## ordered Ge0.3125Si0.6875 (Cm, no. 8), aluminum atom occupying a germanium lattice site
ML-HSE06 results
remark: further charges may be stable
(-/0) thermodynamic transition level above the valence band edge: 0.02 eV